Surrogate-model predictions

SiS2(110)/CuSbS2(001) | ML-estimated r²SCAN+rVV10 | work of interfacial separation 0.22 J/m^2
LaZn5(11-21)/Al(111) | ML-estimated r²SCAN+rVV10 | work of interfacial separation 2.01 J/m^2
PtSi(011)/ZrH2(101) | ML-estimated r²SCAN+rVV10 | work of interfacial separation 2.37 J/m^2
P6/mmm YB2(10-10) on Pm-3m MgAu(110) | ML-estimated r²SCAN+rVV10 | work of interfacial separation 3.06 J/m^2
PbTe(110)/CuInS2(110) | ML-estimated r²SCAN+rVV10 | work of interfacial separation 0.6 J/m^2
ZrPtGe(001)/Na(110) | ML-estimated r²SCAN+rVV10 | work of interfacial separation 1.54 J/m^2
Pd3Te2(110)/Nb3B4(001) | ML-estimated r²SCAN+rVV10 | work of interfacial separation 3.78 J/m^2
FeCo(110)/Co2MnSi(211) | ML-estimated r²SCAN+rVV10 | work of interfacial separation 4.23 J/m^2